Estimated by a model fitted to DFT

We ran surrogate r2SCAN+rVV10 on a P213 PdGa(100)/R-3m Ba2NF(01-12) stack (remark: this method failed a lab check: work of separation) and found that its work of separation W_sep is 0.68 J/m2.